Estimates, from a fitted model

ML-estimated fusion temperature [K]
CoAlI4: 651
Na2Co2P2Br2O13: 881
AlCu2F7: 1018
SrCa3Mg2Si3: 1487
Rb7Cu6F19: 1025
GePbCl6: 477
Ca0.4Mn0.6F2: 1300
CaPbF4: 1280
Yb5Sn3: 1583
HoO2: 2451
Pb0.2Cd0.8Cl2: 795
K3GeBi3: 766
Ag1.99Se0.5S0.5: 1066
Na1.68Rb0.32: 361
AuI3: 504
Mg2Fe: 1050
ZnFe2S4: 1291
LuSn [Pm-3m]: 1814
Sn0.999Pb0.001: 494
MgGaInSe4: 1244
Rb5SiH9: 663
Zn0.3Be0.7Rh: 1880
CrPtO: 1789
ScGaRu2 [Fm-3m]: 1937
Pr3Y2H15: 1327
NiOs2: 2257
Tm26Ag9Ru8: 1332
Cd3S2Cl2: 1057
La4Al2O9 [P21/c]: 2260
Tb26Al9B8: 1351
Nb7Ni2: 1756
Fe2O0.1B0.9: 1745